# Surrogate-model predictions for known or invented materials (not first-principles results)

Task: estimate the ML-DFT-r2SCAN result for NiSc₂Ti₂V (Immm) (remark: probably metallic, and in good metals electrons carry most of the heat).
Answer: lower limit of lattice thermal conductivity 0.96 W/mK

Q: What does ML-DFT-r2SCAN give for FeNb₄ (C2/m) (remark: probably metallic, and in good metals electrons carry most of the heat)?
A: The lower limit of lattice thermal conductivity is 0.815 W/mK.

Q: What does ML-DFT-r2SCAN give for F₆Fr₂GaNa (R3̄m)?
A: The lower limit of lattice thermal conductivity is 0.586 W/mK.

Q: What does ML-DFT-r2SCAN give for Mg₂PrRh (I4₁32) (remark: probably metallic, and in good metals electrons carry most of the heat)?
A: The lower limit of lattice thermal conductivity is 0.582 W/mK.

Task: estimate the ML-r2SCAN+U result for CoCuO₇P₂ (P1).
Answer: lower limit of lattice thermal conductivity 1.47 W/mK

Q: What does ML-DFT-r2SCAN give for Sr2Pt4Ga3Mn (P-4m2) (remark: probably metallic, and in good metals electrons carry most of the heat)?
A: The lower limit of lattice thermal conductivity is 0.498 W/mK.

Q: What does ML-DFT-r2SCAN give for Au₄CuMg (Amm2) (remark: probably metallic, and in good metals electrons carry most of the heat)?
A: The lower limit of lattice thermal conductivity is 0.521 W/mK.

Q: What does ML-DFT-r2SCAN give for Ni₁₁Pd₆Rh₉Si₄Tc₂ (R3m) (remark: probably metallic, and in good metals electrons carry most of the heat)?
A: The lower limit of lattice thermal conductivity is 1.20 W/mK.

Q: What does ML-r2SCAN+rVV10 give for S₄Se₄Tc₃W (P3m1)?
A: The lower limit of lattice thermal conductivity is 0.653 W/mK.

Q: What does ML-DFT-r2SCAN give for Ge₂IrSc₂ (C2/m) (remark: probably metallic, and in good metals electrons carry most of the heat)?
A: The lower limit of lattice thermal conductivity is 0.86 W/mK.

Q: What does ML-DFT-r2SCAN give for Ag₂CoFeO₄ (C2/c)?
A: The lower limit of lattice thermal conductivity is 1.17 W/mK.

Q: What does ML-DFT-r2SCAN give for AgMgNSc (F4̄3m) (remark: probably metallic, and in good metals electrons carry most of the heat)?
A: The lower limit of lattice thermal conductivity is 1.10 W/mK.

Task: estimate the ML-DFT-r2SCAN result for AuCaGaZn₂ (Imm2) (remark: probably metallic, and in good metals electrons carry most of the heat).
Answer: lower limit of lattice thermal conductivity 0.530 W/mK

Task: estimate the ML-r2SCAN+rVV10 result for Ba₄CaO₁₂W₂Zn (Pm).
Answer: lower limit of lattice thermal conductivity 1.04 W/mK

Task: estimate the ML-r2SCAN+U result for ZnAuO2 (R-3m).
Answer: lower limit of lattice thermal conductivity 0.85 W/mK

Q: What does ML-DFT-r2SCAN give for Ba₄N₄Sn (Cc)?
A: The lower limit of lattice thermal conductivity is 0.503 W/mK.

Q: What does ML-DFT-r2SCAN give for Ag₈Na₈S₃Se₂Te₃ (P1̄)?
A: The lower limit of lattice thermal conductivity is 0.455 W/mK.

Q: What does ML-r2SCAN+rVV10 give for As₂InLa₆S₃ (P3m1) (remark: probably metallic, and in good metals electrons carry most of the heat)?
A: The lower limit of lattice thermal conductivity is 0.561 W/mK.

Task: estimate the ML-DFT-r2SCAN result for MgZr2Ir2 (Immm) (remark: probably metallic, and in good metals electrons carry most of the heat).
Answer: lower limit of lattice thermal conductivity 0.667 W/mK

Q: What does ML-DFT-r2SCAN give for CsH₂ (Fm3̄m)?
A: The lower limit of lattice thermal conductivity is 0.344 W/mK.

Task: estimate the ML-DFT-r2SCAN result for AlMg₆Si (Pmm2) (remark: probably metallic, and in good metals electrons carry most of the heat).
Answer: lower limit of lattice thermal conductivity 0.98 W/mK

Q: What does ML-DFT-r2SCAN give for B₂S₄Sn (P2₁/c)?
A: The lower limit of lattice thermal conductivity is 0.749 W/mK.

Task: estimate the ML-DFT-r2SCAN result for Zn3(BO3)(PO4) (Pna21).
Answer: lower limit of lattice thermal conductivity 1.38 W/mK

Q: What does ML-DFT-r2SCAN give for Er8Os5Cu3 (P4/mmm) (remark: probably metallic, and in good metals electrons carry most of the heat)?
A: The lower limit of lattice thermal conductivity is 0.599 W/mK.